All values below are estimates from a machine-learned model of what the named method would give, not calculations or measurements. Some random noise has been added.

Applied to the Bi-on-O substitution in the first coordination shell of F on the O sublattice in Ga2O3 (C2/m) (remark: all defects neutral), estimated HSE06 gives the pairwise binding energy as 1.2 eV.
In this work, the neutral complex binding energy for a defect pair in quartz-type GeO2 with interstitial Co next to N substituting for O at the estimated HSE06 level is 4.1 eV.
Turning to substitutional Cu on the Al site with an extra Cr atom between lattice sites as its nearest neighbour in rhombohedral LaAlO3 (remark: all defects neutral), the estimated HSE06 binding energy amounts to 6.8 eV.
[estimated HSE06] The pair dissociation energy (energy needed to split the neutral pair into isolated neutral defects) for the 1NN complex of substitutional Zr with In on the C sublattice in diamond is 0.13 eV.
Next is a pair of adjacent defects in Y2O3 comprising the Ni interstitial and one As atom in place of a host Y atom, where estimated HSE06 puts the binding energy (energy released when two neutral defects form a neutral pair) at 2.2 eV.
Estimated HSE06 puts the binding energy (energy released when two neutral defects form a neutral pair) for zinc-blende GaAs containing P at a site normally held by Ga and the As monovacancy as nearest neighbours at 3.1 eV.
The value we adopt for the estimated HSE06 binding energy (drop in energy from two distant neutral defects to one neutral pair) of a complex of the W_i defect and O occupying one C site at nearest-neighbour separation in SiC (F-43m) is about 2.78 eV.
